Estimated by a model fitted to DFT

Q: What does surrogate r2SCAN+rVV10 give for Li2Te (110) covered by NdPdBi (100)?
A: The work of separation is 0.7 J/m².

Task: estimate the surrogate r2SCAN+rVV10 result for Cs2TeBr6 (111) covered by ZrRu (100) (remark: this method failed a lab check: work of separation).
Answer: work of separation 1.9 J/m²

Q: What does surrogate r2SCAN+rVV10 give for GaSb (110) covered by AuZn (110) (remark: this method failed a lab check: work of separation)?
A: The work of separation is 1.1 J/m².

Task: estimate the surrogate r2SCAN+rVV10 result for C2/m TaTe2(20-1) on P63/mcm Hf5Si3(10-11).
Answer: work of separation 1.6 J/m²